# Machine-learning estimates for possibly hypothetical materials (not calculations)

Calculations on diffusion of interstitial Cd in CdGaPS (R3m, no. 160) (ion charge: 2, path: the easiest) with ML-r²SCAN+rVV10 on a learned potential's paths yield a diffusion energy barrier of 0.4 eV.
Calculations on Cu2PdGa (F-43m, no. 216) with ML-r2SCAN yield a Drude plasma energy ħΩ_p of 8.5 eV.
Calculations on Pb(111) on LiAlO2(100) (γ-LiAlO2 structure) with ML-r²SCAN+rVV10 with HSE06 band edges yield an electron injection barrier of 2.3 eV.
With ML-r²SCAN+U, we obtain for Cu5Fe2O9 (Pm, no. 6) a heat of formation of -1.0 eV per atom.